Neural-network predictions for materials that may not exist

Q: What does ML-r2SCAN+rVV10 give for a-Y24.9Hf6.6Ta5.1O63.4 (remark: a learned potential made the glass)?
A: The formation energy per atom is -3.7 eV/atom.

Task: estimate the ML-DFT-r2SCAN result for La8Pd2PtIn [P2/m].
Answer: unscreened plasma frequency 2.1 eV